Predictions of a model fitted to DFT for real and hypothetical materials.

CaSc<sub>3</sub>Zn<sub>4</sub> (P4/mmm); ML-DFT (r2SCAN); plasma energy: 4.1 eV
La<sub>2</sub>Sn<sub>3</sub>O<sub>7</sub>S<sub>2</sub> (1 0 0) (Cmc2<sub>1</sub>); ML-DFT (r2SCAN); ionization potential: 6.4 eV
Mg<sub>3</sub>SiO (Pnma), calculated at 300 K; ML-DFT (r2SCAN); κ<sub>lat</sub> without phonon-isotope scattering: 4 W m-1 K-1
Hg<sub>0.3125</sub>Zn<sub>0.625</sub>Cd<sub>0.0625</sub>S<sub>0.625</sub>Se<sub>0.375</sub>/Hg<sub>0.3125</sub>Zn<sub>0.6875</sub>S<sub>0.9375</sub>Se<sub>0.0625</sub> heterojunction, (001) orientation, at the in-plane lattice constant of ZnSe; ML-HSE06 + SOC (remark: this method failed a lab check); band offset VBM(Hg<sub>0.3125</sub>Zn<sub>0.625</sub>Cd<sub>0.0625</sub>S<sub>0.625</sub>Se<sub>0.375</sub>) − VBM(Hg<sub>0.3125</sub>Zn<sub>0.6875</sub>S<sub>0.9375</sub>Se<sub>0.0625</sub>): 0.2 eV